The following values are all machine-learning estimates of the named functional's results, rather than calculations or measurements. Some random noise has been added.

[estimated r2SCAN] The work of separation (relaxed, with the impurity staying on whichever surface gives the lower energy) for the Sr(001)/BaO-ended BaZrO3(001) (cubic perovskite structure) interface with 5.7 N atoms per square nanometre (remark: not checked against measurements) is 0.5 J/m².
What does estimated r2SCAN give for the film-substrate work of separation (including relaxation, with the impurity remaining on the surface where it is more stable) of Pd(111) on ζ-Fe2N-type Mo2C(111) with 2.0e14 Mn atoms per square centimetre between them (remark: not checked against measurements)? 3.6 J/m2.
We consider the Au(111)/MgWO4(010) (wolframite structure) interface with a sheet density of 5.1e14 S atoms per cm² (remark: this method failed a lab check: a work of adhesion's change between two substrates), for which the estimated r2SCAN+rVV10 work of separation after relaxation is 0.3 J/m2.
For the Rh(111)/KTaO3(110) (cubic perovskite structure) interface with 5.9e14 atoms/cm² of F (remark: this method failed a lab check: a work of adhesion's change between two substrates), estimated r2SCAN+rVV10 gives the interfacial work of separation (both surfaces relaxed, impurity retained by the one that binds it more strongly) as 2.2 J/m2.
The predicted work of separation (relaxed separated slabs minus the joined interface, per unit area, with the impurity on its preferred side) for the Ag(111)/B-ended TaB2(0001) (aluminium diboride structure) boundary decorated with an amount of Ti equivalent to 1/4 ML (remark: this method has passed no lab check, and failed one on pairs that react), using estimated r2SCAN+rVV10, is 2.7 J/m².
If estimated r2SCAN+rVV10 is used for TiN(001) on zinc blende-type SiC(110) with 7.5e14 atoms/cm² of F trapped beneath the film (remark: this method failed its lab check), the resulting film-substrate work of separation (including relaxation, with the impurity remaining on the surface where it is more stable) is 1.7 J/m².
Next is a layer of Bi(0001) on a substrate of B-ended aluminium diboride-type ZrB2(0001) with 2.14 ML of O sandwiched between them (remark: this method has passed no lab check, and failed one on pairs that react), where estimated r2SCAN+rVV10 puts the separation energy per unit area (after relaxation, impurity kept on the side that minimizes the energy) at 0.53 J/m2.
